# Approximate values from a learned model for possibly hypothetical materials

* Zr₈Lu₄CN₃ (space group P3̄m1): ML-r2SCAN bulk modulus 109 GPa
* Y₃InC (space group Pm3̄m): ML-r2SCAN+rVV10 bulk modulus 84 GPa